Calculated results with some random noise added

crystal, symmetry, case, functional, remark, result
cuprite (Cu2O), -, N on O's site next to a vacancy of O, approximate HSE06, -, binding energy of the complex formed via N_O(-1) + v_O(0) → N_O–v_O(-1) 0.08 eV
bixbyite In2O3, -, O monovacancy directly beside the Ga_In substitutional defect, approximate HSE06, -, binding energy when E_F lies at mid-gap 0.72 eV
bulk 2H-MoS2, -, N_S substitutional defect with substitutional N on the S site as its nearest neighbour, approximate HSE06, N_S–N_S(-2) has its parts in two layers, reaction energy gain for N_S(-1) + N_S(-1) → N_S–N_S(-2) -0.07 eV
diamond-cubic Ge, -, H_i interstitial, approximate HSE06, -, ε(+1/-1) referenced to the valence band edge 0.68 eV
C, Fd-3m, vacancy of C next to interstitial H, approximate HSE06, -, transition level above valence band (+1/0) 0.45 eV
silicon, -, Se on the Si sublattice and S at a site normally held by Si side by side, approximate HSE06, -, position of the +2/+1 level above the VBM 0.7 eV
zinc-blende GaAs, -, magnesium replacing a gallium atom next to tin in place of one gallium atom, approximate HSE06, -, binding energy in the neutral charge state 1.71 eV
zircon-type ZrSiO4, -, 1NN complex of the Zr vacancy with F substituting for O, approximate HSE06, -, binding energy (positive if they attract) (F_O(+1) + v_Zr(-2) → F_O–v_Zr(-1)) 1.9 eV
wurtzite AlN, P63mc, substitutional Ti on the Al site next to the Zn-on-Al substitution, approximate HSE06, -, binding energy at E_F = mid-gap 0.72 eV
Ga2O3, C2/m, "interstitially diffusing Ca with charge +2, β-phase", approximate HSE06, -, kinetic barrier to long-range diffusion (along [0 1 0]) 0.59 eV
bixbyite Y2O3, -, substitutional Hf on the Y sublattice paired with a vacant Y site, approximate HSE06, -, pair binding energy at total charge -2 1.08 eV
fluorite CaF2, -, Ca vacancy directly beside the Na-on-Ca substitution, approximate HSE06, the host may rearrange around Na_Ca–v_Ca(0); the host may rearrange around v_Ca(0), binding energy (positive if they attract) (between neutral defects) 0.96 eV
monoclinic HfO2, -, N on O's site next to interstitial H, approximate HSE06, -, binding energy for all-neutral constituents 4.62 eV
4H-SiC, "P6_3mc, No. 186", complex formed by an interstitial F atom and vanadium on the Si site, approximate HSE, -, binding energy (positive if they attract) (Fermi level at mid-gap) 0.59 eV
GaSb, F-43m, "vacancy-mediated Zn diffusion, zinc-blende, on Ga's site, paired with a vacancy of Ga, charge -4", approximate HSE06, "The guest and the vacancy have formal charges of one sign, so they may repel, and be kept together only by the definition", migration barrier (in all three dimensions) 2.28 eV
wurtzite GaN, -, Fe on Ga's site next to Zn on Ga's site, approximate HSE06, -, complex binding energy with E_F at mid-gap -0.18 eV
α-Al2O3, -, C on Al's site next to C on Al's site, approximate HSE06, -, binding energy of the +4 complex 0.77 eV
α-quartz SiO2, -, 1NN complex of substitutional As on the Si site with interstitial O, approximate HSE06, -, transition level above valence band (+1/0) 1.97 eV
GeO2, -, "+4 state of interstitially diffusing Si, α-quartz", approximate r2SCAN, "The lowest form's or the saddle's largest moves, in the smaller cell and then in HSE06, add up to over 0.8 Å, so HSE06's value is less sure", hopping barrier for long-range diffusion (along [0 0 1]) 1.82 eV
hexagonal La2O3, P-3m1, Al substituting for La next to an O interstitial, approximate HSE06, -, "binding energy, neutral complex from neutral partners 0.28 eV"
Si2N2O, -, "As(N) diffusing via V(N) carrying total charge +1, orthorhombic", approximate r2SCAN, "The program warned of excitonic_instability at the lowest form or on the highest hop, so an electronic state may not be the lowest; At the highest saddle the closed shell isn't the lowest electronic state", migration barrier (along [0 0 1]) 4.05 eV
"Hf0.5Zr0.5O2 in hafnia's polar orthorhombic form, with Hf and Zr in alternate (001) planes", -, Sc at a Hf site next to Ti replacing a Hf atom, approximate HSE06, the host may rearrange around Sc_Hf–Ti_Hf(+1), transition level below conduction band (+1/0) 5.46 eV
BN, -, "La_int(+3), zinc-blende", approximate HSE06, "In r2SCAN a form with the displaced host atom further from the guest, or the host further rearranged, lies up to 1.0 eV below the lowest compact form", hopping barrier for long-range diffusion (in all three dimensions) 4.52 eV
monoclinic ZrO2, -, Ta on Zr's site next to Y on Zr's site, approximate HSE06, -, ε(+1/0) above the valence band maximum 0.01 eV